Estimates, from a fitted model

Each compound, then its ML-estimated melting temperature [K]
F2Pt 1049
Rb2TaAgSe4 1023
CoI3 564
InOI 1173
Li4I12Au3Br 581
Rb3LuCl6 (Fm-3m, no. 225) 1107
CeDy 1176
Hg2Al 517